A fitted model's guesses for materials that may not exist.

When AlTiTeS2Cl (space group P-3m1) is calculated with ML-r2SCAN+D4, the ΔE_f is -1.3 eV/atom.
We ran ML-r²SCAN on MnPt7Sb2 (space group I4/mmm) and found that its plasma frequency is 4.3 eV.
When ZnGa2PbN4 (space group Pc) is calculated with ML-r2SCANh, the optical dielectric constant is 7.0.
When the MgPd8Sb2 (1 0 7) surface (space group Immm) is calculated with ML-r²SCAN, the electron work function is 4.7 eV.
We ran ML-HSE06 on Zn vacancy in ZnGeO3 (space group R-3) (remark: further charges may be stable) and found that its trap level E_t − E_v (1+/0) is 1.1 eV.
We ran ML-r²SCAN on Ba4Ni3Al (space group Pmm2) and found that its incompressibility is 20 GPa.
When Cs7RbNi8Br24 (space group R3) is calculated with ML-r2SCAN+U+rVV10, the CBM effective mass is 12 mₑ.
When the (13-5) surface of K3CeSb2Te6 (space group C2/m) is calculated with ML-r²SCAN, the ionization potential is 3.8 eV.
We ran ML-r²SCAN on Zr4Ti6V5Ga5 (space group R-3m) (remark: without LO-TO splitting) and found that its highest optical phonon frequency at Γ is 297 cm⁻¹.
We ran an ML model of a dielectric-dependent hybrid with spin–orbit coupling on AgTaO3/BaSnO3 on KSbO3(001) (remark: this method failed a lab check) and found that its conduction band offset of BaSnO3 with respect to AgTaO3 is -0.6 eV.
We ran ML-r2SCAN+rVV10 on Tl(0001) on Y2Si2O7(111) (remark: this method failed a lab check) and found that its reversible work per unit area to separate the interface into two free surfaces is 0.4 J/m².
We ran ML-HSE06 on Li7TlAg32F40 (space group P4) and found that its predicted band gap is 1.5 eV.